Values estimated by a neural network for known or invented materials (not first-principles results).

| Crystal | Symmetry | Theory | Strongest infrared line [cm-1] |
|---|---|---|---|
| Cd3CrO6 | No. 14 | ML-r2SCAN+U and HSE06 | 517 |